Compound	Symmetry	Case	Theory	Remark	Result
non-crystalline Hf₂₉.₅₂Ta₂.₃₂Mg₀.₆₆Zr₀.₆₆O₆₆.₈₃	-	-	ML-r2SCAN meta-GGA	a learned potential made the glass	static dielectric constant 19.4
PdZn/AlN (000-1) metal-semiconductor junction	-	-	ML-r2SCAN meta-GGA	-	interface energy per unit area 2.12 J m⁻²
Ti2NbIn	P4/mmm	-	ML-r2SCAN meta-GGA	-	shear modulus 51 GPa
YUO4	R-3m	-	ML-r2SCAN+U	-	hole eff. mass 5.5 m_0
InMg₂Pd₃Sc₉	#123	-	ML-r2SCAN meta-GGA	-	compression modulus 72 GPa
Rh₃Sn gate electrode on a-SiO₂	-	-	ML-r2SCAN meta-GGA	a learned potential made the glass	work per unit area to separate the interface without relaxation 0.24 J m⁻²
non-crystalline GeSiSeS (atomic ratio Ge:Si:Se:S = 26:34:3:37)	-	-	an ML model of a learned potential	-	density (d) 2.82 g/cm^3
zinc in aluminum at 450 K	-	-	ML-r2SCAN meta-GGA	-	ΔG_seg (bulk → GB) -0.16 eV
Ar (100)/CaCN₂ (11-20) interface, coincidence cell 2	-	-	ML-r2SCAN+rVV10	this method failed a lab check	work of separation W_sep 0.13 J m⁻²
CuHf₃In₂Pd₈Si₅	#12	(001) surface	ML-BEEF-vdW, on RPBE's structures	-	E_ads(H) from BEEF-vdW -0.07 eV
MoO₃S₃Se₂Ta₃	#44	-	ML-HSE06 hybrid DFT	-	estimated band gap 0.00 eV
GeO2	Pnma	(001) surface	ML-r2SCAN+rVV10	-	surface energy per unit area 0.88 J m⁻²
P63mc ZnO(10-10) on I-42d CuAlS2(101)	-	-	ML-r2SCAN+rVV10	this method failed a lab check	work of separation W_sep 1.26 J m⁻²
AgNaS₉Sc₆Se	#35	-	ML-r2SCAN meta-GGA	-	estimated band gap 1.07 eV
TaSb₂ (001)/AlGaAs₂ (100) [zincblende (110)] interface	-	-	ML-r2SCAN+rVV10	this method failed a lab check	work of separation W_sep 1.87 J m⁻²
CaMgIr4	F-43m	(331) surface	ML-r2SCAN meta-GGA	-	surface energy per unit area 1.87 J m⁻²
non-crystalline GeAsTeSe (atomic ratio Ge:As:Te:Se = 14:38:5:43)	-	-	ML-r2SCAN+D3	a learned potential made the glass	ΔE_form -0.03 eV per atom
PrN (100)/NaRhO₂ (0001) interface	-	-	ML-r2SCAN+rVV10	this method failed a lab check	work of separation W_sep 0.80 J m⁻²
Os (0001) on a WO₃ (010) substrate	-	-	ML-r2SCAN+rVV10 with HSE06 band edges	-	Ec − EF at the interface 0.02 eV
Fm-3m Ag(110) on Fm-3m AgCl(110)	-	-	ML-r2SCAN+rVV10 with HSE06 band edges	this method failed a lab check	Ec − EF at the interface 1.01 eV
Sc2ZrS5	Cmcm	-	ML-r2SCAN meta-GGA	without LO-TO splitting	maximum zone-center phonon frequency (no LO-TO splitting) 391 cm^-1
film of a-Sc₀.₆Zr₀.₄O₁.₇ on 4H-SiC	-	-	ML-r2SCAN with hybrid band edges	a learned potential made the glass; this method failed a lab check	conduction-band offset ΔEc (insulator relative to the semiconductor) 0.46 eV
Ag₇AmH₇O₃₇S₉	#1	-	ML-r2SCAN meta-GGA	-	ε(0) 8.3
Pb6RbS5	P21/m	(114) surface	ML-r2SCAN+rVV10	-	surface energy per unit area 0.32 J m⁻²